Task: estimate the ML-r2SCAN meta-GGA result for CoTa₃N₂ (P4mm).
Answer: Young's modulus 368 GPa

Q: What does ML-r2SCAN meta-GGA give for GaBeNi₂ (Fm3̄m)?
A: The Young's modulus is 134 GPa.